Output of a DFT surrogate for known or invented materials (not simulated directly):

Task: estimate the ML-DFT (r2SCAN) result for Y2Ru2Zn15 (space group R-3m).
Answer: imaginary part of the dielectric constant due to interband transitions at 2 eV 20.6

Task: estimate the ML-r2SCAN+U result for Na4NiF6 (space group R-3c).
Answer: predicted minimum direct energy gap 5.33 eV

Q: What does ML-DFT (r2SCAN) give for Pt6AuSn (space group P4/mmm)?
A: The ρλ product along the best axis is 8.0 ×10⁻¹⁶ Ω m².

Task: estimate the ML-r2SCAN+rVV10 result for Y5Sn2Te2 (space group Cmce).
Answer: ρλ along the worst axis 45.4 ×10⁻¹⁶ Ω m²

Task: estimate the ML-DFT (r2SCAN) result for Sr3Li8CaO8 (space group P-3m1).
Answer: energy separation to the next conduction band 0.36 eV

Q: What does ML-r2SCAN+rVV10 with HSE06 band edges give for cubic ZrRh3(111) on top of tetragonal SnO2(110) (remark: this method failed a lab check)?
A: The hole injection barrier is 3.07 eV.

Task: estimate the ML-r2SCAN+U+rVV10 result for chromium trihydride (space group C2/m) (T = 300 K).
Answer: percentage share of four-phonon interactions in the scattering of heat-conducting phonons 8.5

Task: estimate the ML-DFT (r2SCAN) result for VFeRuPt (space group Pmmm).
Answer: imaginary part of the dielectric constant due to interband transitions at 0.75 eV 37.5